Machine-learning estimates, not calculations

Formula	Symmetry	Case	Functional	Remark	Result
2H-MoS2	-	substitutional iron on the molybdenum site neighboring substitutional magnesium on the molybdenum site	surrogate HSE06 hybrid DFT	shallow levels aren't counted	(−/2−) charge transition level above the VBM 0.7 eV
diamond cubic Si	Fd-3m	substitutional palladium dopant neighboring a chromium interstitial defect	surrogate HSE06 hybrid DFT	-	E_bind for (Pd_Si-Cr_i) (q = 0) formed from Pd_Si (q = -1) + Cr_i (q = +1) (isolated defects minus complex) 1.36 eV
hexagonal La2O3	P-3m1	substitutional silver on the lanthanum site neighboring a nitrogen interstitial defect	ML-HSE06 hybrid DFT	-	E_bind for Fermi energy at the conduction band edge (isolated defects minus complex) 0.13 eV
c-In2O3	-	substitutional scandium on the indium site neighboring substitutional strontium on the indium site	ML-HSE06 hybrid DFT	-	E_bind for Fermi energy at mid-gap (isolated defects minus complex) 0.09 eV
4H-SiC	-	substitutional indium on the silicon site neighboring substitutional vanadium on the silicon site	ML-estimated HSE06 hybrid DFT	-	E_bind for Fermi energy at the conduction band edge (isolated defects minus complex) -0.42 eV
InP	F-43m	diffusion of phosphorus-site carbon via phosphorus vacancies, zinc-blende, neutral charge state	surrogate r2SCAN meta-GGA	-	migration barrier 2.22 eV
monoclinic HfO2	-	substitutional boron on the hafnium site neighboring an iron interstitial defect	ML-HSE06 hybrid DFT	shallow levels aren't counted	(2−/3−) charge transition level below the CBM 0.36 eV
B4 ZnO	-	substitutional boron on the zinc site neighboring substitutional copper on the zinc site	surrogate HSE06 hybrid DFT	-	E_bind for (B_Zn-Cu_Zn) (q = +1) formed from B_Zn (q = +1) + Cu_Zn (q = 0) (isolated defects minus complex) 0.23 eV
ZnGaInO4	P2/m	substitutional manganese on the gallium site neighboring a vacant indium site, an ordered alloy	ML-estimated HSE06 hybrid DFT	-	E_bind for (Mn_Ga-Va_In) (q = -3) formed from Mn_Ga (q = 0) + Va_In (q = -3) (isolated defects minus complex) -0.01 eV
α-Al2O3	-	substitutional tin on the aluminum site neighboring substitutional tellurium on the oxygen site	ML-predicted HSE06 hybrid DFT	-	E_bind for (Sn_Al-Te_O) (q = +5) formed from Sn_Al (q = +1) + Te_O (q = +4) (isolated defects minus complex) -1.4 eV
Ge-I	-	substitutional lanthanum dopant neighboring a substitutional sulfur dopant	estimated HSE06 hybrid DFT	-	E_bind for (La_Ge-S_Ge) (q = 0) formed from La_Ge (q = -1) + S_Ge (q = +1) (isolated defects minus complex) 1.46 eV
beta-Ga2O3	-	substitutional carbon on the gallium site neighboring substitutional hafnium on the gallium site	surrogate HSE06 hybrid DFT	shallow levels aren't counted	(2+/0) charge transition level above the VBM 4.02 eV
wurtzite AlN	P63mc	Ge on Al's site next to Sn on Al's site	ML-HSE06 hybrid DFT	-	E_bind for neutral pair from neutral constituents (isolated defects minus complex) 1.58 eV
rhombohedral LaAlO3	R-3c	La on O's site next to S on O's site	ML-predicted HSE06 hybrid DFT	shallow levels aren't counted	(3+/+) charge transition level below the CBM 2.14 eV
SiO2	P3_221	Br_i migration, α-quartz, 1- charge state	estimated r2SCAN meta-GGA	-	migration barrier 0.27 eV
Sc2O3	Ia-3	Pt migration by the interstitial mechanism, bixbyite, charge +1	estimated r2SCAN meta-GGA	-	migration barrier 1.38 eV